To the reader: each result here is what a machine-learned model estimates the named functional would give, not a calculation or measurement. Some random noise has been added.

Result for N at a site normally held by Ge adjacent to one Au atom in place of a host Si atom in SiGe (remark: all defects neutral), ML-HSE06 level, binding energy: 2.22 eV.
The relaxed work of separation for Ga(010)/CrB-type TaB(111) with Cl at 6.1 atoms per nm² between film and substrate (remark: this method has passed no lab check, and failed one on pairs that react), according to ML-r2SCAN+rVV10, is 1.32 J/m².
The entry for Mo at an interstitial site at the junction of YGe and Si(001) (remark: an idealized interface) records the ML-r2SCAN bulk-to-interface segregation energy as -1.37 eV.
If you need the attachment energy (one extra neutral interstitial joining a neutral cluster, positive if bound) for N at an interstitial site bound to a cluster of one N substituted next to a vacancy in Ge (Fd-3m), ML-HSE06 gives 3.48 eV.
Evaluating the segregation energy (dopant energy at the best interface site minus that inside the semiconductor) for an interstitial S atom at the plane of contact between GdSi2 and Ge(111) (remark: an idealized interface) with ML-r2SCAN gives -4.2 eV.
In the case of the amorphous Ti0.6Zn0.4O1.6/SiGe(001) heterointerface hosting N substituting for Si (remark: an idealized interface; a learned potential made the glass), the energy of segregation (dopant at the optimal interface site minus dopant in the semiconductor) from ML-r2SCAN is -1.78 eV.
Density functional theory with ML-HSE06 puts the total binding energy (energy released on assembling the neutral cluster from isolated neutral defects) for the dopant-decorated vacancy SnPV in germanium at 2.63 eV.
Modelling an interstitial Ta atom placed at the PdBi2 (relaxed from COD 9012855)-on-SiGe(110) interface (remark: an idealized interface) with ML-r2SCAN, one finds that the interfacial dopant segregation energy is about -1.4 eV.
For reference, the ML-r2SCAN work of separation for an interface holding 3.8 atoms of Cl per square nanometre between Sb(0001) and baddeleyite-type HfO2(-111) (remark: not checked against measurements) is 0.26 J/m².
Result for Sb(0001) on NiSi(111) (MnP structure) with 1.57 ML of O between them (remark: this method has passed no lab check, and failed one on pairs that react), ML-r2SCAN+rVV10 level, separation energy per unit area (after relaxation, impurity kept on the side that minimizes the energy): 0.4 J/m².
The ML-HSE06 number for the defect binding energy (pair and separate parts all uncharged, positive means bound) of a defect pair in bulk 2H-WSe2 with N substituting for Se next to the H_i defect is 2.6 eV.
The ML-HSE06 prediction for the defect-pair binding energy (all species neutral, positive for attraction) of a single Na interstitial next to a vacancy on the Si sublattice in orthorhombic Si2N2O is 5.7 eV.
Note on the S_i defect as a nearest neighbour of Zr on the Ga sublattice in GaN: neutral complex binding energy with ML-HSE06 is about 2.7 eV.
The ML-HSE06 value of the defect-defect binding energy for the Bi_Se substitutional defect immediately neighbouring H at a site normally held by Se in monolayer WSe2 (remark: all defects neutral) is 0.9 eV.
